{"compound": "Si(100) covered by Lu5Si3", "method": "ML-r²SCAN", "interface energy [J/m²]": 0.9}